Machine-learning estimates, not calculations

crystal; space group; case; method; result
3C-SiC; -; +3 state of interstitial Re; ML-estimated HSE06; energy barrier for diffusion (excluding formation) 2.62 eV
SiO2; P3221; interstitially diffusing Ga in charge state +1, α-quartz; ML-estimated r2SCAN; migration barrier 0.45 eV
ZrO2; P21/c; As migration by the vacancy mechanism, monoclinic, on O's site, paired with a vacancy of O, charge +1; ML-predicted HSE06; long-range migration barrier 2.73 eV
C; Fd-3m; W on interstitial sites in charge state +2, diamond-cubic; ML-r2SCAN; migration barrier 2.93 eV
polar orthorhombic HfO2; -; vacancy-assisted Be on Hf sites (with V_Hf) with charge -6; ML-estimated r2SCAN; diffusion barrier 1.93 eV
CaF2; -; Cu_Ca-V_Ca pair [-2], fluorite-type; estimated r2SCAN; diffusion barrier 1.78 eV
AlN; P63mc; diffusing B interstitials in the +1 charge state, wurtzite; ML-estimated r2SCAN; kinetic barrier to long-range diffusion 1.28 eV
bixbyite In2O3; -; +2 state of Se on the O site paired with a O vacancy; surrogate r2SCAN; migration barrier 2.35 eV
GeO2; P3121; Cd on interstitial sites carrying total charge +2, α-quartz; ML-estimated HSE06; migration barrier 0.27 eV
YOF; -; 0 state of C in interstitial configuration, rhombohedral; surrogate r2SCAN; energy barrier for diffusion (excluding formation) 1.55 eV
TiO2; -; interstitial Ni atom [+1], anatase; surrogate r2SCAN; energy barrier for diffusion (excluding formation) 0.63 eV
zinc-blende ZnTe; -; C_int in the 0 charge state; ML-estimated HSE06; long-range migration barrier 0.72 eV
Sc2O3; Ia-3; vacancy-mediated Mn diffusion, bixbyite, on Sc's site, paired with a vacancy of Sc, charge +1; surrogate r2SCAN; energy barrier for diffusion (excluding formation) 3.04 eV
Ge; Fd-3m; mobile interstitial Sb in charge state +2, diamond-cubic; surrogate r2SCAN; activation energy for migration 1.14 eV
ZnS; F-43m; +2 state of the interstitial Te atom, zinc-blende; surrogate r2SCAN; long-range migration barrier 0.88 eV
SnO2; P42/mnm; N migration by the interstitial mechanism, rutile, charge -1; ML-r2SCAN; migration barrier 1.5 eV
orthorhombic YF3; -; As substituting F and migrating via a F vacancy in the +1 charge state; ML-HSE06; migration enthalpy 1.27 eV